Machine-learning estimates, not calculations

Q: What does estimated r²SCAN+rVV10 give for Ti₈C₅(011̄2) deposited on NbGe₂(0001)?
A: The work of separation (WoS) is 3.09 J/m2.

Task: estimate the estimated r²SCAN+rVV10 result for Tm(101̄0) deposited on TiW(100) [bcc (100)].
Answer: work of separation (WoS) 3.02 J/m2

Task: estimate the estimated r²SCAN+rVV10 result for BaF₂(111) deposited on BiFeO₃(112̄0).
Answer: work of separation (WoS) 0.8 J/m2

Q: What does estimated r²SCAN+rVV10 give for the interface between Ca(111) and Ga-ended Ti₂GaC(0001) (remark: this method has passed no lab check, and failed one on pairs that react)?
A: The interfacial cleavage energy is 2.01 J/m2.

Task: estimate the estimated r²SCAN+rVV10 result for KLaTe₂(101̄4) deposited on CsH(110).
Answer: work of separation (WoS) 0.48 J/m2

Task: estimate the estimated r²SCAN+rVV10 result for TaNi₂(110) deposited on HfB₁₂(111).
Answer: work of separation (WoS) 5.65 J/m2

Task: estimate the estimated r²SCAN+rVV10 result for P-6m2 WN(10-10) on Im-3m V(100).
Answer: work of separation (WoS) 5.1 J/m2

Task: estimate the estimated r²SCAN+rVV10 result for LaSe(100) deposited on V(100).
Answer: work of separation (WoS) 1.86 J/m2

Task: estimate the estimated r²SCAN+rVV10 result for Pb(001) on ZrSi(111) (FeB structure) (remark: this method has passed no lab check, and failed one on pairs that react).
Answer: interfacial cleavage energy 1.38 J/m2

Task: estimate the estimated r²SCAN+rVV10 result for NbAs(001) deposited on TaAs(101).
Answer: work of separation (WoS) 3.78 J/m2

Task: estimate the estimated r²SCAN+rVV10 result for CaTi₂O₄(001) deposited on Ni₃N(101̄1).
Answer: work of separation (WoS) 2.27 J/m2

Task: estimate the estimated r²SCAN+rVV10 result for P63/mmc Ti2AlN(10-10) on Cmcm BaPd(010).
Answer: work of separation (WoS) 1.17 J/m2

Task: estimate the estimated r²SCAN+rVV10 result for P4/nmm TaMoN(001) on I4/m Ti5Se4(110).
Answer: work of separation (WoS) 1.15 J/m2

Task: estimate the estimated r²SCAN+rVV10 result for Cu₃Al(100) deposited on YMg(100).
Answer: work of separation (WoS) 2.49 J/m2

Q: What does estimated r²SCAN+rVV10 give for Re(0001) deposited on WTe₂(001)?
A: The work of separation (WoS) is 1.42 J/m2.

Q: What does estimated r²SCAN+rVV10 give for Zn(0001) deposited on ThTe(111)?
A: The work of separation (WoS) is 1.79 J/m2.